VAg₃Te₄ in P4̄3m, no. 215, (100)-oriented surface; ML-RPBE; RPBE adsorption energy of S: 0.57 eV
Ni₅Sb₄Ga₆ in I4/mmm, no. 139, (103)-oriented surface; an ML model of the study of adsorption in HSE06 (starting from r2SCAN's structures); C adsorption energy (HSE06): 3.47 eV
CoCsH₃ in Pm3̄m, no. 221, (111)-oriented surface; ML-r2SCAN; E_ads(H) from r2SCAN: -0.25 eV
SnNi₆La in Fm3̄m, no. 225, (111)-oriented surface; ML-RPBE; CO adsorption energy using the revised PBE functional of Hammer, Hansen and Nørskov: -1.96 eV
W3O6(P2O7) in P4/mmm, (001) surface; ML-RPBE; RPBE adsorption energy of Cl: -0.37 eV
Rh3PdIn4 in Im-3m, (321) surface; an ML model of the study of adsorption in HSE06 (starting from r2SCAN's structures); H adsorption energy (HSE06): -0.41 eV
ZrBa₂O₄ in P4₂/ncm, no. 138, (001)-oriented surface; ML-RPBE; RPBE adsorption energy of H: 0.88 eV
InAg₃Tm₂ in P3̄m1, no. 164, (112̄0)-oriented surface; ML-RPBE; RPBE adsorption energy of H: -0.50 eV
InPd₂Ca₂ in Immm, no. 71, (001)-oriented surface; ML-r2SCAN; r2SCAN-calculated adsorption energy E_ads for OH: -1.97 eV
Al₁₆Ag₇Ti₆ in Fm3̄m, no. 225, (111)-oriented surface; ML-RPBE; RPBE adsorption energy of N: -2.05 eV
Al₆HfSc₂ in P6/mmm, no. 191, (101̄1)-oriented surface; ML-RPBE; RPBE adsorption energy of H: -0.43 eV
CoFe₈ in I4/mmm, no. 139, (112)-oriented surface; ML-RPBE; OH adsorption energy using the revised PBE functional of Hammer, Hansen and Nørskov: -0.73 eV
InRh₄Mn in Cmcm, no. 63, (010)-oriented surface; ML-RPBE; RPBE adsorption energy of O: 0.52 eV
Ga₃Ni₂Mg in P6/mmm, no. 191, (101̄0)-oriented surface; ML-r2SCAN; r2SCAN-calculated adsorption energy E_ads for CH₃: 0.40 eV
BiCu₄Ga in C2/m, no. 12, (111)-oriented surface; an ML model of the study of adsorption in HSE06+D4 (starting from r2SCAN's structures); HSE06+D4 adsorption energy of sulfur: -1.10 eV
Ti3F in P-3m1, (01-11) surface; ML-BEEF-vdW, on RPBE's structures; E_ads(H) from BEEF-vdW: -0.99 eV
Li₂WP₂O₈ in P2₁/c, no. 14, (100)-oriented surface; an ML model of the study of adsorption in HSE06 (starting from r2SCAN+rVV10's structures); H adsorption energy (HSE06): 0.06 eV
PbRh₁₀Pt₃Os₃AlMn₂ in Pmmn, no. 59, (001)-oriented surface; ML-RPBE; RPBE adsorption energy of O: 1.28 eV
PdMgLa₄ in F4̄3m, no. 216, (110)-oriented surface; ML-RPBE; RPBE adsorption energy of O: -3.22 eV
Mn₃Sb₂O₈ in P2₁/c, no. 14, (101̄)-oriented surface; an ML model of the study of adsorption in HSE06+D4 (starting from r2SCAN's structures); HSE06+D4 adsorption energy of hydrogen: -1.45 eV
BaPd2Si2 in P4/mmm, (111) surface; an ML model of the study of adsorption in HSE06 (starting from r2SCAN's structures); ΔE_ads(CH₃) at the HSE06 level: 0.38 eV
AgNi₄Ta in P4/nmm, no. 129, (201)-oriented surface; ML-r2SCAN; E_ads(N) from r2SCAN: -0.93 eV
Al₂Co₃W in P4/mmm, no. 123, (110)-oriented surface; ML-r2SCAN; E_ads(H) from r2SCAN: -0.89 eV
Al₄Zn₅ in I4/mmm, no. 139, (114)-oriented surface; ML-RPBE; CO adsorption energy using the revised PBE functional of Hammer, Hansen and Nørskov: -0.26 eV
La₆P₅ in C2/m, no. 12, (201̄)-oriented surface; ML-RPBE; RPBE adsorption energy of N: -1.34 eV
Ta₆Mg₃S₁₁ in P3̄m1, no. 164, (0001)-oriented surface; an ML model of the study of adsorption in HSE06 (starting from r2SCAN's structures); H adsorption energy (HSE06): -0.61 eV
Cu₃NaSi₄Se₂S₈ in P1, no. 1, (001)-oriented surface; ML-RPBE; OH adsorption energy using the revised PBE functional of Hammer, Hansen and Nørskov: 1.02 eV
ZrNbPt6 in P63/mmc, (0001) surface; an ML model of the study of adsorption in HSE06+D4 (starting from r2SCAN's structures); HSE06+D4 adsorption energy of chlorine: -1.69 eV
Ge₂Te₃ in P3̄m1, no. 164, (101̄8)-oriented surface; an ML model of the study of adsorption in HSE06+D4 (starting from r2SCAN's structures); HSE06+D4 adsorption energy of hydrogen: 0.14 eV
AlIr₂Mg in Fm3̄m, no. 225, (210)-oriented surface; ML-RPBE; CO adsorption energy using the revised PBE functional of Hammer, Hansen and Nørskov: -2.20 eV
TaHfB₂ in Amm2, no. 38, (001)-oriented surface; ML-r2SCAN; E_ads(C) from r2SCAN: 0.23 eV
PtP in Imma, no. 74, (103)-oriented surface; an ML model of the study of adsorption in HSE06 (starting from r2SCAN's structures); O adsorption energy (HSE06): 0.53 eV